Surrogate-model predictions (not simulated directly):

| Crystal | Symmetry | Method | Result |
|---|---|---|---|
| Y2Ru2B2C | C2/m | ML-r2SCAN meta-GGA | absorption cross section per particle volume (C_abs/V) for a small sphere immersed in water, 700 to 1350 nm 6.36 μm²/μm³ |
| lanthanum cadmium indium sulfide La3CdInS7 | C2/c | ML-r2SCAN meta-GGA | electron m* (∥ c) 0.79 mₑ |
| FPt3Fe2 | Pmc2_1 | ML-r2SCAN meta-GGA | reflectance at a wavelength of 450 nm 54.6 % |
| CoLaB2O6 | R3 | ML-r²SCAN+U | maximum on-site magnetic moment 2.57 μB |
| FeAlYCeO8 | Cm | ML-r2SCAN meta-GGA | cohesive energy with SOC 5.93 eV per atom |
| Sc-Ni-Ag compound ScNi4Ag | F-43m | ML-r2SCAN meta-GGA | spontaneous magnetization 0.175 T |
| Rb2Hg3Cl8 | C2/m | ML-r²SCAN+rVV10 | electron m* (∥ c) 0.61 mₑ |
| Cu4LaAsSi2 | P4/nmm | ML-r2SCAN meta-GGA | dielectric loss factor ε″ at 633 nm wavelength 17.8 |